interface of GeSn (12.5% Sn) with In<sub>0.125</sub>Al<sub>0.4375</sub>Ga<sub>0.4375</sub>Sb on Ge(001); ML-HSE06+SOC (remark: this method failed a lab check); hole barrier from Ge<sub>0.875</sub>Sn<sub>0.125</sub> into In<sub>0.125</sub>Al<sub>0.4375</sub>Ga<sub>0.4375</sub>Sb -0.15 eV
rubidium metaarsenite (Cc, no. 9); ML-HSE06; ε<sub>inf</sub> 2.72
TlBr (110) [Pm-3m] with a PtCoO<sub>2</sub> (0001) [R-3m] overlayer; ML-r2SCAN+rVV10 (remark: this method failed a lab check); work of separation (WoS) 2.00 J/m²
Rh<sub>2</sub>Hf<sub>2</sub>La (I4/mmm, no. 139), (001) slab; ML-r2SCAN; γ<sub>surf</sub> 1.38 J/m²
amorphous N77Y16Co7; ML-r2SCAN (remark: a learned potential made the glass; the modulus is about 15% above a fully relaxed glass's); modulus of elasticity 69 GPa
YZn (111) [Pm-3m]/GaP (110) [F-43m]; ML-r2SCAN+rVV10 with HSE06 band edges (remark: this method failed a lab check); electron injection barrier 1.14 eV
Pt<sub>6</sub>CuInTa<sub>2</sub>Zr<sub>6</sub> (Pm, no. 6); ML-r2SCAN; predicted E<sub>g</sub> 0.00 eV
Hf4Bi8Te15S5 (P212121); ML-r2SCAN; effective hole mass 0.79 m₀
interface of AlAs with SiGe (50% Ge) on In<sub>0.25</sub>Ga<sub>0.75</sub>As(001); ML-HSE06+SOC (remark: this method failed a lab check); electron barrier from AlAs into Si<sub>0.5</sub>Ge<sub>0.5</sub> -0.33 eV
ordered Mg<sub>0.5</sub>Zn<sub>0.5</sub>Te<sub>0.5</sub>S<sub>0.5</sub> (P-1, no. 2), (113) slab, from the bulk band edges; ML-HSE06; E<sub>vac</sub> − E<sub>VBM</sub> 6.08 eV
AlPt<sub>4</sub>La (Cmmm, no. 65); ML-r2SCAN; plasma energy ħω_p 4.38 eV
InY<sub>3</sub>Te<sub>6</sub> (R3m, no. 160), (11-20) slab; ML-RPBE; E<sub>ads</sub>(H) from RPBE 0.43 eV
Ag<sub>7</sub>PSe<sub>2</sub> (C2, no. 5); ML-HSE06; predicted E<sub>g</sub> 0.09 eV
LiSrBSbS<sub>4</sub> (P-1, no. 2); ML-r2SCAN; electron band mass 0.74 m₀
VW<sub>3</sub>P<sub>6</sub>O<sub>24</sub> (P1, no. 1); ML-r2SCAN+U+rVV10; bulk modulus 62 GPa
Cu<sub>2</sub>ZnSnS<sub>4</sub> (001) [I-4] with a NaF (100) [Fm-3m] overlayer, fit 2; ML-r2SCAN+rVV10 (remark: this method failed a lab check); work of separation (WoS) 0.45 J/m²